YOF (space group R-3m), at 300 K | ML-r²SCAN | κ_L (isotopically pure): 7.6 W/(m·K)
Tl4LaAc3Se8 (space group R-3m, No. 166) | ML-r2SCAN+rVV10 | average lattice thermal conductivity κ_L at 300 K without isotope scattering (Boltzmann transport equation, r2SCAN): 0.78 W/(m·K)
KAcNb2O7 (space group P4/mmm) | ML-r²SCAN | average lattice thermal conductivity κ_L at 300 K without isotope scattering (Boltzmann transport equation, r2SCAN): 2.94 W/(m·K)
RbHgAuSnTe4 (space group C2) | ML-r²SCAN | average lattice thermal conductivity κ_L at 300 K without isotope scattering (Boltzmann transport equation, r2SCAN): 0.35 W/(m·K)
AcOF (space group P4/nmm, No. 129), at 300 kelvin | ML-r²SCAN | κ_L (isotopically pure): 7.2 W/(m·K)
BaMg2V2O8 (space group I41/acd), at 300 K | ML-r²SCAN | κ_L (isotopically pure): 2.77 W/(m·K)
Mg2GeSiAs4 (space group I-4) | ML-r²SCAN | average lattice thermal conductivity κ_L at 300 K without isotope scattering (Boltzmann transport equation, r2SCAN): 17.4 W/(m·K)
TaO5P (space group P212121, No. 19), at 300 kelvin | ML-r²SCAN | κ_L (isotopically pure): 3.8 W/(m·K)
GdMnYO5 (space group Pbam, No. 55), at 300 kelvin | ML-r2SCAN+U | κ_L (isotopically pure): 6.8 W/(m·K)
AlNd20CsTe3S38 (space group P21/c, No. 14), temperature: 300 | ML-r²SCAN | average lattice thermal conductivity κ_L at 300 K without isotope scattering (Boltzmann transport equation, r2SCAN): 0.94 W/(m·K)
CrPtAsO6 (space group P42nm, No. 102), at 300 kelvin | ML-r2SCAN+U | κ_L (isotopically pure): 35 W/(m·K)
AlInTe3 (space group P21/c, No. 14), temperature: 300 | ML-r²SCAN | average lattice thermal conductivity κ_L at 300 K without isotope scattering (Boltzmann transport equation, r2SCAN): 0.79 W/(m·K)
CdPdSe2O6 (space group R-3, No. 148), at 300 kelvin | ML-r²SCAN | κ_L (isotopically pure): 2.47 W/(m·K)
BeCaSe2 (space group Pna21, No. 33) | ML-r2SCAN+rVV10 | average lattice thermal conductivity κ_L at 300 K without isotope scattering (Boltzmann transport equation, r2SCAN): 2.57 W/(m·K)
Y2Ba2RbCsTe2O12 (space group C2, No. 5) | ML-r²SCAN | average lattice thermal conductivity κ_L at 300 K without isotope scattering (Boltzmann transport equation, r2SCAN): 2.24 W/(m·K)
Be2Ge9PbS12 (space group Pm) | ML-r2SCAN+rVV10 | average lattice thermal conductivity κ_L at 300 K without isotope scattering (Boltzmann transport equation, r2SCAN): 1.89 W/(m·K)